Machine-learning estimates, not calculations

According to surrogate r2SCAN+rVV10, monoclinic Cu<sub>2</sub>SiS<sub>3</sub> (010) on hexagonal InN (11-20) has a work of separation of 1.22 J/m².
At the surrogate r2SCAN+rVV10 level, the O-terminated delafossite-structured PdCoO<sub>2</sub> (0001)–Ba (110) interface (remark: this method has passed no lab check, and failed one on pairs that react) shows a work of separation of 4.37 J/m².
At the surrogate r2SCAN+rVV10 level, hexagonal TaS<sub>2</sub> (0001) on delafossite CuCrO<sub>2</sub> (11-20) (remark: this method failed a lab check: work of separation) shows a work of separation of 0.86 J/m².
At the surrogate r2SCAN+rVV10 level, C2/m As2Te3(201) on P42/mnm SnO2(100) shows a work of separation of 0.32 J/m².